Rough figures, taken from calculations and perturbed at random

wurtzite gallium(III) nitride, C–Fe complex ($\mathrm{C_{Ga}}$–$\mathrm{Fe_{Ga}}$) by approximate HSE06 => (+/2+) thermodynamic transition level above the valence band edge 0.44 eV
α-aluminium oxide, Ga–N complex ($\mathrm{Ga_{Al}}$–$\mathrm{N_{O}}$) by approximate HSE06 => (2+/3+) thermodynamic transition level above the valence band edge 0.98 eV
wurtzite AlN (space group P63mc), Ca on Al's site next to Zn on Al's site by approximate HSE06 => (0/+) thermodynamic transition level above the valence band edge 0.32 eV
sinoite (disilicon dinitride oxide), P–H complex ($\mathrm{P_{Si}}$–$\mathrm{H_{i}}$) by approximate HSE06 (remark: P_Si–H_i(+2) is lower with its parts further apart) => (0/2+) thermodynamic transition level above the valence band edge 2.96 eV
monoclinic hafnium dioxide (space group P2$_1$/c), Sn–vacancy complex ($\mathrm{Sn_{Hf}}$–$\mathrm{Vac_{Hf}}$) by approximate HSE06 (remark: the host may rearrange around Sn_Hf–v_Hf(-2); Sn_Hf–v_Hf(-4) may not be converged; Sn_Hf–v_Hf can rearrange into a lower defect) => (4−/2−) thermodynamic transition level above the valence band edge 2.28 eV
monoclinic zirconium oxide (space group P2$_1$/c), Nb–Y complex ($\mathrm{Nb_{Zr}}$–$\mathrm{Y_{Zr}}$) by approximate HSE06 => acceptor ionization energy (−/0) 4.23 eV